Output of a DFT surrogate for possibly hypothetical materials:

At the ML-r²SCAN level, amorphous Si19.4Mg9.5La9.1O62 (remark: a learned potential made the glass) shows an estimated Eg including tail states of 4.45 eV.

According to ML-HSE06, amorphous germanium-silicon-arsenic-tellurium (27 at.% Ge, 8 at.% Si, 12 at.% As and 53 at.% Te) (remark: a learned potential made the glass) has an estimated band gap (tail states excluded) of 1.36 eV.